Machine-learning estimates, not calculations

[estimated r²SCAN+rVV10] PdSb2(110)/TbNiSb(110) interface (remark: this method failed a lab check: work of separation): work per unit area to separate the interface into two free surfaces = 1.94 J/m^2